Sc3LiRb2Se6 in C2/m by ML-DFT (r2SCAN) -> conduction-band density-of-states effective mass 1.56 m₀